Predictions of a model fitted to DFT (not calculations).

At the ML-r²SCAN+rVV10 level, Ca2Bi10O17 (Cm) shows an average electron effective mass of 0.81 m_0.
At the ML-r²SCAN+U level, Ac2MgCrO6 (P2/m) shows an average electron effective mass of 3.6 m_0.
According to ML-r²SCAN+U+rVV10, CeB2O4F (Pbca) has an average electron effective mass of 48 m_0.
According to ML-r²SCAN, Fe2SbPb2Se7 (P2_12_12_1) has an average electron effective mass of 2.59 m_0.
At the ML-r²SCAN level, Co3SnO6 (P2/m) shows an average electron effective mass of 2.54 m_0.
According to ML-r²SCAN+rVV10, C21H13BiF2N2S (P-1) has an average electron effective mass of 5.0 m_0.
At the ML-r²SCAN+U+rVV10 level, NiMnCl4 (P2/m) shows an average electron effective mass of 5.1 m_0.
According to ML-r²SCAN+U, Mg2TlCrF8 (Cmmm) has an average electron effective mass of 3.9 m_0.